amorphous Ti₁₆.₂Sr₁₅.₄Si₆.₉O₆₁.₅; ML-HSE06 (remark: a learned potential made the glass); estimated gap with tail states: 4.60 eV
tetragonal tin lanthanum cobalt arsenide (SnLaCo₄As₄) (P4/mmm); ML-r2SCAN; estimated band-gap energy: 0.00 eV
YPdAlNi (R3m); ML-r2SCAN; plasma energy ħω_p: 5.40 eV
Si₁₋ₓGeₓ (x = 0.75)–Al₀.₀₆₂₅Ga₀.₉₃₇₅As₀.₃₇₅P₀.₆₂₅ heterointerface grown on In₀.₃₇₅Ga₀.₆₂₅As(001); ML-HSE06 + spin-orbit coupling (remark: this method failed a lab check); ΔEc (Al₀.₀₆₂₅Ga₀.₉₃₇₅As₀.₃₇₅P₀.₆₂₅ relative to Si₀.₂₅Ge₀.₇₅): 0.25 eV
tetragonal barium terbium mercury oxide (BaTb₄Hg₂O₉) (I4̄), (211) slab, from the bulk band edges; ML-r2SCAN (remark: 4f levels left out); ionization potential (IP): 5.01 eV
orthorhombic iridium monosilicide (011) on orthorhombic Cu₃Sn(021); ML-r2SCAN+rVV10 (remark: this method failed a lab check); interfacial work of separation: 2.36 J/m2
Y2Mo4O15 (P-1); ML-HSE06, on the structure from r2SCAN+U+rVV10; electronic part of the relative permittivity (εel): 3.68
orthorhombic molybdenum oxide (Mo₅O₇) (Pnma), (100) slab; ML-r2SCAN+rVV10; WF: 4.97 eV
monoclinic Pd₅As₈S₂ (P2₁/c), (100) slab; ML-r2SCAN+rVV10; surface energy γ: 0.61 J/m2
Pd8Ge2Te (C2/m), neutral Te vacancy, Te-rich; ML-r2SCAN; formation enthalpy: 2.07 eV
orthorhombic ordered CdTe₀.₇₅Se₀.₂₅ (Fdd2); ML-r2SCAN+rVV10; effective hole mass: 0.62 m_e
monoclinic chromium magnesium selenide (CrMgSe₅) (P2₁/m), (101) slab; ML-r2SCAN+rVV10; surface energy γ: 0.36 J/m2
chromium(110) contact to 1L platinum ditelluride; ML-r2SCAN+rVV10; work per unit area to rigidly separate the interface: 2.00 J/m2
tetragonal magnesium gallium telluride (MgGa₂Te₄) (I4̄), tellurium-on-gallium antisite defect; ML-HSE06 (remark: further charges may be stable); (0/1-) CTL above the VBM: 1.19 eV
MoSi₃ in contact with amorphous zirconia; ML-r2SCAN (remark: a learned potential made the glass; this method failed a lab check); effective work function (EWF): 3.95 eV
amorphous Zr₂₀.₉Pb₁₈.₆O₆₀.₅; ML-r2SCAN+rVV10 (remark: a learned potential made the glass); mass density: 6.74 g/cm³